Surrogate-model predictions

| Formula | Functional | Remark | Work of separation [J/m²] |
|---|---|---|---|
| Pm-3m ErMg(111) on F-43m ScNiBi(110) | ML-estimated r²SCAN+rVV10 | this method failed a lab check: work of separation | 2.2 |
| InGaO3(0001) [P63/mmc] deposited on Bi2TeO5(100) [Aem2] | ML-estimated r²SCAN+rVV10 | - | 0.6 |
| P63/mmc PtSb(10-11) on Fm-3m KBr(100) | ML-estimated r²SCAN+rVV10 | this method failed a lab check: work of separation | 0.4 |
| LaZn5(0001) [P6/mmm] deposited on Na3Sb(10-10) [P63/mmc] | ML-estimated r²SCAN+rVV10 | this method failed a lab check: work of separation | 1.1 |